Estimates, from a fitted model

# ML-estimated high-frequency dielectric constant; ML-estimated band gap [electronvolts]; ML-estimated incompressibility [GPa]
Ca6Cl6Cu3O9Tm2: 3.97, 2.09, 63
Sr5Se4: 5.7, 1.48, 45
I11Tb3Te: 4.85, 2.00, 15
K0.8Rb0.2Cl: 2.21, 8.17, 18
O6SiTi2: 4.59, 3.44, 150
Dy2O7Zr2: 4.23, 4.77, 170
O4SbSc: 4.01, 4.30, 200
Li4O4Si: 2.56, 7.67, 90